Surrogate-model predictions

4H-SiC (#186), interstitial O atom complexed with an interstitial Ni atom by estimated DFT-HSE06 -> association energy (positive = bound) for Niᵢ• + Oᵢ• → (Niᵢ-Oᵢ)•• 0.91 eV
monoclinic HfO₂, substitutional Y on the Hf site complexed with substitutional As on the O site by ML-DFT-HSE06 -> association energy (positive = bound) for neutral defects 2.42 eV